Estimates, from a fitted model

ML-estimated a lattice parameter [ångströms]:
Sr₂CrTeO₆ (space group Fm3̄m, #225), 6.79
ScAlGe (space group I4₁md, #109), 4.064
MgRu (space group P6₃mc, #186), 3.404
KPt4N8 (space group I4/m), 8.30
TiSi2S6 (space group P3m1), 5.501
Ba₃MgPtO₆ (space group R3̄c, #167), 10.10
In₂SbN (space group P4/nmm, #129), 4.343
Mo0.2Pt0.08Nb0.12Ta0.2Ti0.2W0.2Si2 (space group P6222), 4.665
Lu₀.₃₉Nd₀.₆₁VO₄ (space group I4₁/amd, #141), 7.29
Zr9Pd2P4 (space group P4/mbm), 8.99
Fe₂Cd₃Si₃O₁₂ (space group Ia3̄d, #230), 11.74
Ir₀.₉O₂Zn₀.₁ (space group P4₂/mnm, #136), 5.178
WN₀.₉₆₀₄O₀.₀₁₉₆ (space group Fm3̄m, #225), 3.539
Cs2PbF6 (space group Fm-3m), 8.43
Hf₃In (space group Pm3̄m, #221), 4.509
Sm₂Ir₀.₈₄Si₁.₁₆O₇ (space group P4₁2₁2, #92), 8.74